# Values estimated by a neural network for known or invented materials (not simulated directly)

[ML-HSE06 hybrid DFT] BaTe₂ (P4̄2₁m): static dielectric constant = 14.4